Estimates for ideal, clean interfaces

## SrMg$_2$As$_2$(10$\bar{1}$1) (P$\bar{3}$m1) grown on RbTbSe$_2$(10$\bar{1}$1) (R$\bar{3}$m)
ML-r2SCAN+rVV10 results
work of interfacial separation: 0.7 J/m²

## NbC(110) (rock salt structure)/Cu$_3$Au(111) interface
ML-r2SCAN+rVV10 results
remark: this method has passed no lab check, and failed one on pairs that react
work of separation (WoS): 3.3 J/m²

## LaRhO$_3$(001) (Pnma) grown on BaSrTi$_2$O$_6$(100) (I4mm) [perovskite (110)]
ML-r2SCAN+rVV10 results
work of interfacial separation: 2.8 J/m²

## YGe(001) (Cmcm) grown on KBr(110) (Fm$\bar{3}$m)
ML-r2SCAN+rVV10 results
remark: this method failed a lab check: work of separation
work of interfacial separation: 0.5 J/m²